Every entry in this file is a machine-learned estimate of what the listed functional would return, not a calculated or measured result. Some random noise has been added.

The ML-estimated r²SCAN interfacial work of separation (both surfaces relaxed, impurity retained by the one that binds it more strongly) for Pt₃Sn(111) on litharge-structured PbO(001) with O at an areal density of 6.3 nm^-2 trapped beneath the film (remark: not checked against measurements) is about 0.26 J m-2.
Next is a dopant-vacancy complex of composition S2Al2V in Ge, where ML-estimated HSE06 puts the total association energy (energy released when the vacancy and all dopants come together, all species neutral) at about 5.1 eV.
The work of separation for the Cr(110)/rhombohedral oxyfluoride-structured YOF(0001) interface with 5.0e14 S atoms per square centimetre (remark: not checked against measurements), according to ML-estimated r²SCAN, is 0.06 J m-2.
If ML-estimated HSE06 is used for the Ga-Cl pair (Ga_{Sc}–Cl_{O}) in C-type scandium oxide, the resulting association energy for neutral defects (> 0 is attractive) is 1.2 eV.
In this work, the best-site segregation energy for substitutional B at the plane of contact between LaGe and Si(110) (remark: an idealized interface) at the ML-estimated r²SCAN level is -1.5 eV.
At the ML-estimated r²SCAN level, the relaxed work of adhesion for Au(001) deposited over O at an areal density of 11.6 nm^-2 on rock salt-structured NaCl(001) (remark: not checked against measurements) is about 0.1 J m-2.
Method: ML-estimated HSE06; property: binding energy of the complex (neutral pair from neutral constituents, energy released on pairing); structure: Fe(Ge)–Si(O) in rutile GeO2 (P42/mnm); value: 1.34 eV.
Checked the ML-estimated r²SCAN segregation energy (energy change on moving the dopant from inside the semiconductor to its most stable interface site) for H at an interstitial site at the interface of Si(001) with an overlayer of ErAs (remark: an idealized interface) and got -1.66 eV.
Note that the ML-estimated r²SCAN bulk-to-interface segregation energy for the VP₄/SiGe(001) interface with an interstitial B atom (remark: an idealized interface) is about -3.5 eV.
Note that the ML-estimated HSE06 binding energy (positive if they attract) (between neutral defects) for substitutional carbon on the nitrogen site next to substitutional lithium on the gallium site (C_N–Li_Ga) in wurtzite gallium(III) nitride is 0.7 eV.
For the Sn(100)/Si-terminated 312 MAX-structured Ti₃SiC₂(0001) boundary decorated with an amount of Cl equivalent to 0.40 ML (remark: not checked against measurements), ML-estimated r²SCAN gives the relaxed interfacial work of separation as about 0.15 J m-2.
For a system consisting of Au substituting for W and Mn occupying one W site side by side in single-layer WSe₂ (remark: all defects neutral), the ML-estimated HSE06 pair binding energy is 1.1 eV.
For reference, the ML-estimated r²SCAN minimum segregation energy (interface minus semiconductor interior, at the most favourable site) for the O_i defect at the buried interface of a-La₀.₉Ga₀.₁O₁.₅-covered SiGe(001) (remark: an idealized interface; a learned potential made the glass) is 0.1 eV.
The ML-estimated r²SCAN+rVV10 functional places the relaxed separation work (lower of the values for leaving the impurity on the film or on the substrate) for the Au(111)/MnP-structured PdSi(111) junction incorporating 12.8 atoms of S per square nanometre (remark: this method has passed no lab check, and failed one on pairs that react) at about 0.9 J m-2.
Next is interstitial F at the Mo₃Ge/SiGe(110) interface (remark: an idealized interface), where ML-estimated r²SCAN puts the interfacial segregation energy (energy at the preferred interface site, taking the semiconductor interior as zero) at -0.5 eV.
For a film of Ni(111) on ZrO₂(001) (baddeleyite type) with O impurities at 6.2e14 cm⁻² at the interface (remark: this method failed a lab check: a work of adhesion's change between two substrates), ML-estimated r²SCAN+rVV10 gives the relaxed work of separation (impurity left on the energetically preferred surface) as 1.45 J m-2.
